Rough figures, taken from calculations and perturbed at random.

At the approximate hybrid DFT (HSE06) level, the pair binding energy (positive means attraction) for neutral pair from neutral constituents for Na incorporated on the Zn sublattice paired with Mg incorporated on the Zn sublattice in wurtzite zinc oxide (remark: a level of Mg_Zn–Na_Zn(0) may be missing; a level of Na_Zn may be missing) is 0.0 eV.
The approximate hybrid DFT (HSE06) functional places the pair binding energy (positive means attraction) for neutral pair from neutral constituents for Mg on Ti's site next to interstitial H in anatase TiO2 (I41/amd) at 2.1 eV.
We report the approximate hybrid DFT (HSE06) pair binding energy (positive means attraction) for neutral pair from neutral constituents for Ga on Zn's site next to Mg on Zn's site in wurtzite ZnO (P63mc) as about 0.24 eV.
The table lists the approximate hybrid DFT (HSE06) pair binding energy (positive means attraction) for neutral pair from neutral constituents for a Si vacancy paired with As incorporated on the Si sublattice in zinc-blende Si$_{0.5}$Ge$_{0.5}$ (ordered mixed crystal) (remark: As_Si–v_Si(0) can rearrange into a lower defect) as 1.20 eV.
Approximate hybrid DFT (HSE06) puts the pair binding energy (positive means attraction) for neutral pair from neutral constituents for O incorporated on the P sublattice paired with N incorporated on the P sublattice in zinc-blende indium phosphide at about -0.10 eV.
Our approximate hybrid DFT (HSE06) estimate of the pair binding energy (positive means attraction) for neutral pair from neutral constituents for Mg incorporated on the Al sublattice paired with Hf incorporated on the Al sublattice in corundum (alumina) is about 6.7 eV.
